Sc3Co2Zn4 [C2/m] by ML-r²SCAN → incompressibility 91 GPa
Bi$_{6}$OsO$_{12}$(1 -1 1) [P-1] by ML-r²SCAN → E$_{vac}$ − E$_{F}$ 4.15 eV
Pd3Hf [Pm-3m], (110) surface by ML-r²SCAN → E$_{vac}$ − E$_{F}$ 4.18 eV
Au$_{5}$Bi$_{4}$ [I4/mmm] by ML-r²SCAN → plasma energy 5.43 eV
Ba$_{5}$Pd$_{2}$Sn(1 1 0) [Pmmm] by ML-r²SCAN → E$_{vac}$ − E$_{F}$ 2.28 eV
Ho$_{2}$Pd$_{2}$Pa(2 1 0) [P4/mbm] by ML-r²SCAN → E$_{vac}$ − E$_{F}$ 3.38 eV
ZnGa$_{4}$As$_{4}$S [Imm2] by ML-r²SCAN → conduction-band effective mass 0.084 m₀
FrCsNiSb$_{2}$(0 1 0) [Cmcm] by ML-r²SCAN+rVV10 → surface energy γ 0.24 J/m2
tetragonal NbAs(001) grown on LuSe(100) (F-43m) by ML-r²SCAN+rVV10 (remark: this method failed a lab check) → work of separation (WoS) 2.45 J/m2
Rb$_{6}$W$_{2}$O$_{9}$ [I4/m] by ML-r²SCAN → shear elastic modulus 8.8 GPa
amorphous Fe53Y28Co19 by ML-r²SCAN (remark: a learned potential made the glass) → density (d) 6.36 g cm⁻³
cubic LaRh$_{2}$(111)/orthorhombic Ag$_{2}$SeO$_{4}$(001) stack by ML-r²SCAN+rVV10 with HSE06 band edges (remark: this method failed a lab check) → E$_{c}$ − E$_{F}$ at the interface 0.10 eV
K3In4Bi4 [Immm] by ML-r²SCAN+rVV10 → shear elastic modulus 8.1 GPa
amorphous Fe$_{86}$W$_{14}$ by ML-r²SCAN (remark: a learned potential made the glass; the modulus is about 15% above a fully relaxed glass's) → Young's modulus 159 GPa
Sc2SnN [P-3m1] by ML-r²SCAN → estimated electronic band gap 0.00 eV
Fe$_{3}$PtO [Im-3m] by ML-HSE → estimated electronic band gap 0.00 eV